Approximate values from a learned model for known or invented materials (not simulated directly):

Task: estimate the ML-r²SCAN result for Al2 Ge1 O6 Si1 in R-3.
Answer: hole effective mass 1.97 mₑ

Task: estimate the ML-r²SCAN+rVV10 result for In1 K1 Rb1 S2 Se3 Si1 in C2/m.
Answer: conduction-band effective mass 1.19 mₑ

Task: estimate the ML-r²SCAN+rVV10 result for amorphous Ti57Si27Cu16 oxide (remark: a learned potential made the glass).
Answer: dens. 3.55 g/cm^3

Q: What does ML-r²SCAN give for B3 Cl1 Mg5 O9 in Pnma (remark: without LO-TO splitting)?
A: The highest phonon wavenumber at q = 0 (without LO–TO splitting) is 1411 cm⁻¹.

Task: estimate the ML-r²SCANh result for BaTe3O10 in P21/c.
Answer: high-frequency dielectric constant ε∞ 3.56

Q: What does ML-r²SCAN give for Mg2Ti3 in Immm?
A: The formation enthalpy is 0.10 eV per atom.

Q: What does ML-HSE06 on a learned potential's paths give for Zn migration by the vacancy mechanism in ZnO in P63mc (charge: 2, path: the easiest)?
A: The migration barrier Em is 0.94 eV.

Q: What does ML-HSE give for substitutional vanadium on the bismuth site in high-temperature monoclinic bismuth(III) phosphate (remark: further charges may be stable)?
A: The transition level ε(+1/0) measured from the VBM is 1.62 eV.

Q: What does ML-r²SCAN with HSE06 band edges give for a Vac(Cs) center in cesium metaphosphate (CsPO3) in R3c (remark: further charges may be stable)?
A: The transition level ε(0/−1) measured from the VBM is 1.93 eV.

Q: What does ML-r²SCAN give for the (001) face of ordered Cs0.5Na0.5H in P4/nmm?
A: The ionisation energy is 3.23 eV.

Task: estimate the ML-r²SCAN result for Y dissolved in Ni at 800 K.
Answer: Gibbs energy of GB segregation -1.67 eV

Task: estimate the ML model of the study of a defect (r²SCAN+rVV10, against HSE06's band edges) result for Rh on Ag's site in LiAgCdSiS4 in I-4 (remark: further charges may be stable).
Answer: defect formation energy for a midgap Fermi level, minimized over the allowed atomic chemical potentials 2.08 eV

Task: estimate the ML-HSE result for Bi1 La3 S6 in P21/m.
Answer: high-frequency dielectric constant ε∞ 7.12

Q: What does ML-r²SCAN+rVV10 give for a-In23Se77 (remark: a learned potential made the glass)?
A: The dens. is 5.01 g/cm^3.

Q: What does ML-r²SCAN give for Sr in Pt at 750 K?
A: The Gibbs energy of GB segregation is -1.47 eV.

Q: What does ML-r²SCAN give for Ca5La3Se8 in R-3m?
A: The formation enthalpy is -2.27 eV per atom.

Q: What does ML-r²SCAN give for the interface between Y5Ge3 and c-BN (001)?
A: The interfacial energy is 2.81 J m-2.

Q: What does ML-r²SCAN+U give for Ba1 Mn1 O6 Te1 in R3m?
A: The hole effective mass is 7.6 mₑ.

Q: What does an ML model of the study of a defect (r²SCAN+rVV10, against HSE06's band edges) give for a N(O) center in barium iodate (Ba(IO3)2) in Cc (remark: further charges may be stable)?
A: The defect formation energy for a midgap Fermi level, minimized over the allowed atomic chemical potentials is 4.18 eV.

Q: What does ML-r²SCAN give for BaOSc6Ti2Os6Si2 in P4mm?
A: The ρ(300 K) is 29.5 μΩ·cm.

Task: estimate the ML-HSE06 on a learned potential's paths result for Ba migration by the vacancy mechanism in Ba3Ca3As2P4 in P-62m (charge: 2, path: the easiest).
Answer: migration barrier Em 1.02 eV

Q: What does ML-r²SCAN give for HfZr2Zn3O9 in P21/c?
A: The high-frequency dielectric constant ε∞ is 4.47.

Task: estimate the ML-HSE result for the (101) face of Ag1 Cu2 O4 P1 in Cmcm (from the bulk band edges).
Answer: ionisation energy 6.05 eV

Q: What does ML-r²SCAN give for the (101) face of O7 Si3 Sr1 in P21/m?
A: The ionisation energy is 6.22 eV.